These calculated values have been blurred a little, so none is exact.

In approximate r²SCAN with HSE06 band edges, the hole barrier associated with a PtTi gate on HfO2 (remark: a learned potential made the glass; doubtful) is about 3.61 eV.
Using approximate r²SCAN with HSE06 band edges, we find that the hole barrier for a Ti5Si3/ZnTe(110) stack (remark: this method failed a lab check: a barrier's change between two contacts on one III–V crystal; this method failed a lab check: a barrier's change between two nitrides or other such compounds on Si or Ge) is about 1.3 eV.
Using approximate r²SCAN with HSE06 band edges, we find that the hole barrier for an YAs/Ge(001) stack (remark: this method failed its lab check) is -0.2 eV.
For CuAl2 on Si(001) (remark: this method failed its lab check), the hole barrier at the approximate r²SCAN with HSE06 band edges level of theory is about 0.5 eV.
Entry for AlPrO3 on top of GaN (remark: a learned potential made the glass; 4f levels left out): approximate r²SCAN with hybrid band edges hole barrier = about 1.1 eV.
According to approximate r²SCAN with HSE06 band edges, the hole barrier for VSi2 on Si(111), with segregated Sn (remark: this method failed its lab check) equals about 0.4 eV.
If approximate r²SCAN+rVV10 with HSE06 band edges is used for the P42/mnm RuO2(100)/C2/m BaBiO3(111) contact (remark: this method failed a lab check: a barrier's change between two metals on one substrate), the resulting hole barrier is about 0.92 eV.
Applied to the Im-3m Ta(100)/Fm-3m ScN(100) contact (remark: this method failed a lab check: a barrier's change between two metals on one substrate), approximate r²SCAN+rVV10 with HSE06 band edges gives the hole barrier as 1.18 eV.
In the approximate r²SCAN+rVV10 with HSE06 band edges description of C2/m TaTe2(20-1) on R-3m B6O(0001) (remark: this method failed a lab check: a barrier's change between two metals on one substrate), the hole barrier is 2.79 eV.
Next is the Pm-3m PaIr3(110)/P63/mmc SrCuAs(10-12) contact (remark: this method failed a lab check: a barrier's change between two metals on one substrate), where approximate r²SCAN+rVV10 with HSE06 band edges puts the hole barrier at about -0.4 eV.
